Values estimated by a neural network for possibly hypothetical materials (not simulated directly):

* LuLaB₂O₆ (No. 174): ML-r2SCAN shifted to the HSE06 gap + spin-orbit coupling Δn (long-wavelength limit) 0.06
* MoAgKCl₆ (No. 163): ML-r2SCAN+U shifted to the HSE06 gap Δn (long-wavelength limit) 0.15
* NiTiHf2O7 (C2): ML-r2SCAN shifted to the HSE06 gap Δn (long-wavelength limit) 0.07
* InSeF (No. 12): ML-r2SCAN+rVV10 shifted to the HSE06 gap Δn (long-wavelength limit) 0.3
* C₄F₄IN₃ (No. 64): ML-r2SCAN+rVV10 shifted to the HSE06 gap Δn (long-wavelength limit) 0.4
* La2AcF11 (Ibam): ML-r2SCAN shifted to the HSE06 gap Δn (long-wavelength limit) 0.26
* KBa2ReN4 (Pmn21): ML-r2SCAN shifted to the HSE06 gap Δn (long-wavelength limit) 0.04
* Cs3K3BaI8 (R-3m): ML-r2SCAN+rVV10 shifted to the HSE06 gap Δn (long-wavelength limit) 0.004